Surrogate-model predictions

{"formula": "diamond-cubic carbon", "case": "migration of the Au interstitial, net charge 0", "xc": "surrogate r²SCAN", "migration barrier [eV]": 5.13}
{"formula": "YOF", "sg": "R-3m", "case": "N migration by the interstitial mechanism, rhombohedral, charge +3", "xc": "estimated HSE", "migration barrier [eV]": 1.26}
{"formula": "HfO2", "sg": "Pca21", "case": "Pd migration by the interstitial mechanism, polar orthorhombic, charge 0", "xc": "ML-predicted r²SCAN", "migration barrier [eV]": 1.21}
{"formula": "tetragonal stannous oxide", "case": "migration of the Cr interstitial, singly positive", "xc": "ML-predicted r²SCAN", "migration barrier [eV]": 0.63}
{"formula": "rocksalt titanium mononitride", "case": "vacancy-mediated Zn diffusion on the N sublattice", "xc": "ML-estimated r²SCAN", "migration barrier [eV]": 3.37}
{"formula": "β-gallia", "case": "vacancy-mediated Se diffusion on the O sublattice, net charge 0", "xc": "ML-r²SCAN", "migration barrier [eV]": 3.66}
{"formula": "zincblende cadmium telluride", "case": "migration of the Hf interstitial, doubly positive", "xc": "ML-HSE", "migration barrier [eV]": 1.37}
{"formula": "corundum aluminium oxide", "case": "migration of the Br interstitial, triply positive", "xc": "ML-HSE", "migration barrier [eV]": 2.71}
{"formula": "α-quartz germanium oxide", "case": "vacancy-mediated I diffusion on the O sublattice, singly positive", "xc": "ML-r²SCAN", "migration barrier [eV]": 3.43}
{"formula": "zincblende gallium(III) phosphide", "case": "migration of the B interstitial, triply positive", "xc": "surrogate r²SCAN", "migration barrier [eV]": 1.12}
{"formula": "3C-silicon carbide", "case": "vacancy-mediated Zn diffusion on the C sublattice, net charge -4", "xc": "ML-estimated r²SCAN", "migration barrier [eV]": 4.61}
{"formula": "Cu", "sg": "Fm-3m", "case": "Li migration by the vacancy mechanism, fcc, on Cu's site, paired with a vacancy of Cu", "xc": "estimated r²SCAN", "migration barrier [eV]": 0.69}
{"formula": "AlAs", "sg": "F-43m", "case": "Sn migration by the interstitial mechanism, zinc-blende, charge 0", "xc": "ML-estimated HSE", "migration barrier [eV]": 0.88}
{"formula": "bulk 2H-molybdenum(IV) sulfide", "case": "migration of the Nb interstitial, singly positive", "xc": "ML-r²SCAN", "migration barrier [eV]": 1.41}
{"formula": "wurtzite aluminum nitride", "case": "vacancy-mediated P diffusion on the N sublattice, triply positive", "xc": "estimated r²SCAN", "migration barrier [eV]": 3.25}
{"formula": "zincblende zinc(II) sulfide", "case": "migration of the Pt interstitial, doubly positive", "xc": "surrogate r²SCAN", "migration barrier [eV]": 0.79}